Task: estimate the ML-hybrid DFT (HSE06) result for the calcium pyrotantalate (13-1) surface (space group No. 12) (from the bulk band edges).
Answer: ionization energy 8.5 eV

Task: estimate the ML-DFT (r2SCAN) result for Ge27Al7.6O65.4 glass (remark: a learned potential made the glass).
Answer: estimated gap with tail states 3.6 eV

Task: estimate the ML-hybrid DFT (HSE06) result for Ba3ZrO5 (space group C2).
Answer: estimated band gap 4.4 eV

Q: What does ML-DFT (r2SCAN) give for the boron–chromium anti-site defect pair in CrB2O4 (space group No. 227) (charge: 0)?
A: The energy to exchange two nearby atoms is 4.3 eV.